Crystal, Symmetry, Functional, Stiffness coefficient c44 [GPa]
Mn4V5SiP5, Immm, ML-r2SCAN, 106.4